Neural-network predictions

Within ML-r2SCAN meta-GGA, a neutral Se vacancy in ZnPdSe2 [P42/mmc] (Se-rich) is found to have a defect formation energy of 2.87 eV.
Within ML-r2SCAN meta-GGA, a neutral nitrogen vacancy defect in GaN [F-43m] (at the N-rich extreme) is found to have a defect formation energy of 4.01 eV.
Within ML-r2SCAN+rVV10, a neutral antimony vacancy defect in V2Sb [I4/mmm] (at the Sb-rich extreme) is found to have a defect formation energy of 3.34 eV.
Within ML-r2SCAN meta-GGA, a neutral Mn vacancy in BaMn2O4 [Pbcm] (Mn-rich) is found to have a defect formation energy of 5.38 eV.
Within ML-r2SCAN meta-GGA, a neutral lithium vacancy defect in Li5AsO5 [C2/m] (at the Li-rich extreme) is found to have a defect formation energy of 4.30 eV.
Within ML-r2SCAN meta-GGA, a neutral gold vacancy defect in Ba3Au2Zn4 [P42/nmc] (at the Au-rich extreme) is found to have a defect formation energy of 1.71 eV.
Within ML-r2SCAN+U, a neutral magnesium vacancy defect in Ba2MgIrO6 [P-3m1] (at the Mg-rich extreme) is found to have a defect formation energy of 7.71 eV.
A neutral sulfur vacancy defect in Ba2TeS4 [P21/m] (at the S-rich extreme) was studied in ML-r2SCAN+rVV10, where its defect formation energy equals 0.73 eV.